Estimated by a model fitted to DFT

Crystal	Method	Remark	Ideal work of separation (W_sep) [J m-2]
Fm-3m YSe(100) on P42/mnm MnO2(100)	ML-r2SCAN+rVV10	this method failed a lab check: work of separation	2.87
hexagonal C(0001) on top of β-Co(110)	ML-r2SCAN+rVV10	-	0.72